# A fitted model's guesses for materials that may not exist (not simulated directly)

When the (210) face of tetragonal Sc2MgAg2 [No. 127] is calculated with ML-r²SCAN, the surface energy is 1.23 J/m2.

When monoclinic Sc3WTa2B4 [No. 6] is calculated with ML-r²SCAN, the formation energy is -0.54 eV/atom.